compound & functional & remark & ε(0) \\
\hline
amorphous Hf46Fe22La22Zr10 oxynitride with 55% N & ML-r²SCAN & a learned potential made the glass & 24.5 \\
non-crystalline SiO$_2$–Nb$_2$O$_5$–P$_2$O$_5$ (95.8 mol% SiO$_2$, 2.6 mol% Nb$_2$O$_5$, 1.6 mol% P$_2$O$_5$) & ML-r²SCAN & a learned potential made the glass & 4.02 \\
non-crystalline SnO$_2$-In$_2$O$_3$-Ga$_2$O$_3$ (molar ratio 65.8:26.2:8.1) & ML-r²SCAN & a learned potential made the glass & 15.0 \\
non-crystalline C$_{19}$H$_{42}$N$_{26}$Si$_{13}$ (2.296 g/cc) & ML-r²SCAN & a learned potential made the glass & 5.74 \\
non-crystalline ZnO–Ga$_2$O$_3$–SnO$_2$–SiO$_2$ (39.1 mol% ZnO, 18.3 mol% Ga$_2$O$_3$, 24.9 mol% SnO$_2$, 17.8 mol% SiO$_2$) & ML-r²SCAN & a learned potential made the glass & 11.4 \\
non-crystalline SiO$_2$–TeO$_2$–ZrO$_2$–MgO (39 mol% SiO$_2$, 31 mol% TeO$_2$, 22 mol% ZrO$_2$, 8 mol% MgO) & ML-r²SCAN & a learned potential made the glass & 10.9 \\
non-crystalline Ga$_{22}$As$_{43}$Se$_{12}$S$_{23}$ (at.%) & ML-r²SCAN & a learned potential made the glass & 13.2 \\
non-crystalline SiO$_2$–Y$_2$O$_3$–B$_2$O$_3$ (81 mol% SiO$_2$, 14.9 mol% Y$_2$O$_3$, 4.2 mol% B$_2$O$_3$) & ML-r²SCAN & a learned potential made the glass & 6.81 \\
amorphous Ge7Se49Te44 & ML-r²SCAN & a learned potential made the glass & 21.1 \\
non-crystalline Al$_2$O$_3$-Y$_2$O$_3$ (molar ratio 83:17) & ML-r²SCAN & a learned potential made the glass & 10.2 \\
non-crystalline TiO$_2$–Ta$_2$O$_5$ (81.7 mol% TiO$_2$, 18.3 mol% Ta$_2$O$_5$) & ML-r²SCAN & a learned potential made the glass & 26.6 \\
non-crystalline Ge$_{13}$Sb$_{23}$Se$_{64}$ (at.%) & ML-r²SCAN & a learned potential made the glass & 15.8 \\
amorphous Hf51Ta29Si20 oxide & ML-r²SCAN & a learned potential made the glass & 14.2 \\
non-crystalline Ge$_{40}$Se$_{14}$S$_{46}$ (at.%) & ML-r²SCAN & a learned potential made the glass & 10.7 \\
non-crystalline Si$_{0.83}$Ti$_{0.17}$O$_{0.51}$N$_{0.99}$ & ML-r²SCAN & a learned potential made the glass & 9.3 \\
non-crystalline Al$_2$O$_3$–ZrO$_2$–SiO$_2$ (61.3 mol% Al$_2$O$_3$, 21 mol% ZrO$_2$, 17.7 mol% SiO$_2$) & ML-r²SCAN & a learned potential made the glass & 9.7 \\
amorphous Si68Ga28Sn4 oxide & ML-r²SCAN & a learned potential made the glass & 5.33 \\
amorphous Ta53B27Si20 oxide & ML-r²SCAN & a learned potential made the glass & 10.2 \\
non-crystalline HfO$_2$–ZrO$_2$–La$_2$O$_3$ (48.9 mol% HfO$_2$, 44.7 mol% ZrO$_2$, 6.4 mol% La$_2$O$_3$) & ML-r²SCAN & a learned potential made the glass & 21.9 \\
non-crystalline Y$_{0.82}$Zn$_{0.18}$O$_{0.21}$N$_{0.8}$ & ML-r²SCAN & a learned potential made the glass & 21.3 \\
amorphous Ti57Ge29S14 oxide & ML-r²SCAN & a learned potential made the glass & 14.0 \\
non-crystalline SiO$_2$–B$_2$O$_3$–La$_2$O$_3$ (74.2 mol% SiO$_2$, 17 mol% B$_2$O$_3$, 8.8 mol% La$_2$O$_3$) & ML-r²SCAN & a learned potential made the glass & 6.04 \\
non-crystalline Hf$_{0.5}$Al$_{0.5}$O$_{0.75}$N$_{0.67}$ & ML-r²SCAN & a learned potential made the glass & 16.9 \\
amorphous Pb70B25Si5 oxide & ML-r²SCAN & a learned potential made the glass & 17.2 \\